Estimated by a model fitted to DFT

We ran ML-estimated HSE06 on Ti on Al's site next to a vacancy of La in rhombohedral LaAlO3 and found that its binding energy for E_F pinned at the conduction band's bottom is 0.07 eV.